Estimated by a model fitted to DFT

Compound & Space group & Case & Theory & Migration barrier [eV] \\
\hline
TiC & Fm-3m & Ta migration by the vacancy mechanism, rock-salt, on Ti's site, paired with a vacancy of Ti & ML-estimated r²SCAN & 5.49 \\
monoclinic gallium oxide (Ga₂O₃) & C2/m & migration of the La_{Ga}–V_{Ga} pair, β-phase, q=-3 & ML-HSE & 2.37 \\
Y2O3 & Ia-3 & Cu migration by the interstitial mechanism, bixbyite, charge +2 & ML-predicted HSE & 0.92 \\
cubic carbon (C) & Fd3̄m & migration of the As_{C}–V_{C} pair, diamond-cubic, q=-1 & ML-predicted r²SCAN & 8.34 \\
MgO & Fm-3m & Se migration by the interstitial mechanism, rock-salt, charge -2 & ML-predicted r²SCAN & 1.99 \\
hexagonal gallium nitride (GaN) & P6₃mc & migration of the Ta_{Ga}–V_{Ga} pair, wurtzite, q=-1 & ML-estimated r²SCAN & 2.63 \\
hexagonal silicon carbide (SiC) & P6₃mc & migration of the Mo_{C}–V_{C} pair, 4H, q=0 & ML-r²SCAN & 4.91 \\
cubic indium oxide (In₂O₃) & Ia3̄ & tantalum diffusing interstitially, bixbyite, q=+2 & estimated r²SCAN & 1.84 \\